Estimated by a model fitted to DFT

monoclinic HfO2 in P21/c, W on Hf's site next to W on Hf's site | estimated HSE06 (remark: shallow levels aren't counted) | triple donor level (3+/2+) above Ev 2.56 eV
3C-SiC in F-43m, Al on C's site next to Al on Si's site | ML-estimated HSE06 (remark: shallow levels aren't counted) | donor level (+/0) above Ev 0.88 eV